* a-SiO₂/a-HfO₂ heterostructure with a ternary oxide interlayer of 50 cation% Sr and 50 cation% Y: ML-r²SCAN (remark: a learned potential made the glass; this method failed a lab check; the HfO2 is largely crystalline) Vth change -0.839 V
* a-SiO₂/a-HfO₂ heterostructure with a ternary oxide interlayer of 75 cation% Eu and 25 cation% Dy: ML-r²SCAN (remark: a learned potential made the glass; this method failed a lab check; the HfO2 is largely crystalline) Vth change -0.407 V
* a-SiO₂/a-HfO₂ heterostructure with a ternary oxide interlayer of 75 cation% Y and 25 cation% Ce: ML-r²SCAN (remark: a learned potential made the glass; this method failed a lab check; the HfO2 is largely crystalline) Vth change -0.442 V
* a-SiO₂/a-HfO₂ heterostructure with a ternary oxide interlayer of 75 cation% Eu and 25 cation% Sc: ML-r²SCAN (remark: a learned potential made the glass; this method failed a lab check; the HfO2 is largely crystalline) Vth change -0.346 V
* a-SiO₂/a-HfO₂ heterostructure with a ternary oxide interlayer of 75 cation% Ga and 25 cation% Tl: ML-r²SCAN (remark: a learned potential made the glass; this method failed a lab check; the HfO2 is largely crystalline) Vth change -0.350 V
* amorphous SiO2/HfO2 with an oxide layer of 50% Dy and 50% Sn: ML-r²SCAN (remark: a learned potential made the glass; this method failed a lab check; the HfO2 is largely crystalline) Vth change -0.201 V
* a-SiO₂/a-HfO₂ heterostructure with a ternary oxide interlayer of 75 cation% Eu and 25 cation% P: ML-r²SCAN (remark: a learned potential made the glass; this method failed a lab check; the HfO2 is largely crystalline) Vth change -0.417 V
* a-SiO₂/a-HfO₂ heterostructure with a ternary oxide interlayer of 75 cation% Be and 25 cation% Tm: ML-r²SCAN (remark: a learned potential made the glass; this method failed a lab check; the HfO2 is largely crystalline) Vth change -0.036 V
* a-SiO₂/a-HfO₂ heterostructure with a ternary oxide interlayer of 75 cation% Sn and 25 cation% Na: ML-r²SCAN (remark: a learned potential made the glass; this method failed a lab check; the HfO2 is largely crystalline) Vth change -0.449 V
* amorphous SiO2/HfO2 with an oxide layer of 50% Li and 50% Sn, at 3.6×10¹⁴ cations/cm²: ML-r²SCAN (remark: a learned potential made the glass; this method failed a lab check; the HfO2 is largely crystalline) Vth change -0.470 V
* amorphous SiO2/HfO2 with an oxide layer of 50% Ho and 50% Te: ML-r²SCAN (remark: a learned potential made the glass; this method failed a lab check; the HfO2 is largely crystalline) Vth change -0.470 V
* a-SiO₂/a-HfO₂ heterostructure with a ternary oxide interlayer of 50 cation% B and 50 cation% P: ML-r²SCAN (remark: a learned potential made the glass; this method failed a lab check; the HfO2 is largely crystalline) Vth change -0.355 V
* a-SiO₂/a-HfO₂ heterostructure with a ternary oxide interlayer of 75 cation% Pa and 25 cation% Zr: ML-r²SCAN (remark: a learned potential made the glass; this method failed a lab check; the HfO2 is largely crystalline) Vth change -0.163 V
* amorphous SiO2/HfO2 with an oxide layer of 75% Lu and 25% Ti: ML-r²SCAN (remark: a learned potential made the glass; this method failed a lab check; the HfO2 is largely crystalline) Vth change -0.150 V
* a-SiO₂/a-HfO₂ heterostructure with a ternary oxide interlayer of 75 cation% Gd and 25 cation% Zr: ML-r²SCAN (remark: a learned potential made the glass; this method failed a lab check; the HfO2 is largely crystalline) Vth change -0.352 V
* amorphous SiO2/HfO2 with an oxide layer of 75% Ac and 25% Al: ML-r²SCAN (remark: a learned potential made the glass; this method failed a lab check; the HfO2 is largely crystalline) Vth change -0.480 V
* a-SiO₂/a-HfO₂ heterostructure with a ternary oxide interlayer of 75 cation% Cs and 25 cation% Th: ML-r²SCAN (remark: a learned potential made the glass; this method failed a lab check; the HfO2 is largely crystalline) Vth change -1.699 V
* a-SiO₂/a-HfO₂ heterostructure with a ternary oxide interlayer of 75 cation% Ti and 25 cation% Sn: ML-r²SCAN (remark: a learned potential made the glass; this method failed a lab check; the HfO2 is largely crystalline) Vth change -0.130 V
* a-SiO₂/a-HfO₂ heterostructure with a ternary oxide interlayer of 50 cation% B and 50 cation% La: ML-r²SCAN (remark: a learned potential made the glass; this method failed a lab check; the HfO2 is largely crystalline) Vth change -0.466 V
* a-SiO₂/a-HfO₂ heterostructure with a ternary oxide interlayer of 75 cation% Ga and 25 cation% In: ML-r²SCAN (remark: a learned potential made the glass; this method failed a lab check; the HfO2 is largely crystalline) Vth change 0.047 V
* AcO_x-inserted amorphous SiO₂/HfO₂ at a cation dose of 3.6×10¹⁴ cm⁻²: ML-r²SCAN (remark: a learned potential made the glass; this method failed a lab check; the HfO2 is largely crystalline) Vth change -0.599 V
* a-SiO₂/a-HfO₂ heterostructure with a ternary oxide interlayer of 75 cation% In and 25 cation% Te: ML-r²SCAN (remark: a learned potential made the glass; this method failed a lab check; the HfO2 is largely crystalline) Vth change -0.254 V
* a-SiO₂/a-HfO₂ heterostructure with a ternary oxide interlayer of 75 cation% Tl and 25 cation% Y: ML-r²SCAN (remark: a learned potential made the glass; this method failed a lab check; the HfO2 is largely crystalline) Vth change -1.024 V
* a-SiO₂/a-HfO₂ heterostructure with a ternary oxide interlayer of 75 cation% Dy and 25 cation% In: ML-r²SCAN (remark: a learned potential made the glass; this method failed a lab check; the HfO2 is largely crystalline) Vth change -0.316 V